crystal & method & remark & Schottky barrier Φ$_{n}$ [eV] \\
\hline
Sb(0001)/GaTe monolayer junction & ML-r2SCAN+rVV10 with HSE06 band edges & this method failed a lab check & 0.53 \\
monolayer SnS2 on ZrTe2 & ML-r2SCAN+rVV10 with HSE06 band edges & this method failed a lab check & 0.28 \\